Crystal, Space group, Case, Method, Remark, Result
Ca-Si-O glass (cation ratio Ca:Si = 56:44), -, -, ML-r²SCAN, a learned potential made the glass, static dielectric constant 9
Mg₄CsP₃, R3̄m, (101̄4) surface plane, ML-r²SCAN, -, surface energy 0.5 J/m²
ZnCl₂(110) (Pna2₁)/Sc₂Si₂O₇(110) (C2/m) stack, -, -, ML-r2SCAN+rVV10 with HSE06 band edges, -, valence offset (film less substrate) 0.5 eV
CuPd(110) on CeO₂(110), -, -, ML-r2SCAN+rVV10 with HSE06 band edges, -, electron barrier 1.1 eV
La-Ta-Al-O glass (cation ratio La:Ta:Al = 48:37:15), -, -, ML-r2SCAN with HSE06's shift, a learned potential made the glass; this method failed a lab check, estimated Tauc gap 5.2 eV
Zr2Ni2MoWN8, Pccn, "Ni and W on each other's sites, charge: 0", ML-r²SCAN, -, energy to exchange two nearby atoms 3.3 eV
Ga₂ThI₆, P4₂/m, -, ML-r2SCAN+rVV10, -, estimated band gap 2.2 eV
AlGaAs₂(100) (P4̄m2) [zincblende (110)]/ZnSe(110) (F4̄3m) stack, -, -, ML-r2SCAN+rVV10 with HSE06 band edges, -, valence offset (film less substrate) 0.9 eV